Ge2MoF8 in P-1, triclinic; ML-r²SCAN+U+rVV10; m_h: 5 m₀
Rb2LiVS4 in Fddd; ML-r²SCAN; m_h: 2.1 m₀
Fr2KYbCl6 in Fm-3m; ML-r²SCAN+rVV10; m_h: 5 m₀
CsAt in Pm-3m, cubic; ML-r²SCAN+rVV10; m_h: 1.1 m₀
Ac2Cs5GeH3Br4 in P2_1/m, monoclinic; ML-r²SCAN+rVV10; m_h: 2.4 m₀
Zn2NbPrSrO7 in Pmn2_1, orthorhombic; ML-r²SCAN; m_h: 1.4 m₀
Li4Ni5P6O22 in P2_1/c, monoclinic; ML-r²SCAN+U; m_h: 12 m₀
Nb2HfO7 in Cm, monoclinic; ML-r²SCAN; m_h: 4 m₀
ScKGeCl6 in P-31c, trigonal; ML-r²SCAN+rVV10; m_h: 16 m₀
CoZn3LaCaO7 in Cmc2_1, orthorhombic; ML-r²SCAN+U; m_h: 4 m₀
CaTe2O5 in P21/c; ML-r²SCAN; m_h: 5 m₀
LiCl·2H2O in P2_1/c, monoclinic; ML-r²SCAN+rVV10; m_h: 8 m₀